formula  space group  method  maximum phonon gap [cm⁻¹]
monoclinic Mg2Cu2ScSe5  C2/m  ML-r²SCAN  4
Bi10S3  I41/amd  ML-r2SCAN+rVV10  23
cubic Ti3Si  Pm-3n  ML-r²SCAN  14
monoclinic Ra3(LuO3)2  C2/c  ML-r²SCAN  13
tetragonal ordered CsI0.75Br0.25  I-42m  ML-r2SCAN+rVV10  11
monoclinic SbAlCr2S6  P21/m  ML-r²SCAN  5
rhombohedral Na4OsH6  R-3c  ML-r²SCAN  591
monoclinic CaSc3Ga4Sn3  P2  ML-r²SCAN  6